Estimates, from a fitted model

Columns: ML-estimated highest phonon frequency [cm-1]; ML-estimated bulk modulus [GPa]
GdO(OH): 2150 104
K2ReF9: 709 18.2
RbMnI3: 177 13.9
SiPO: 872 28.9
K2NaErF6: 504 40.0
Hf0.02Zr0.98SiO4: 1006 231
Er4RbPdH3O6: 1334 95
SrMn3SiO6: 923 110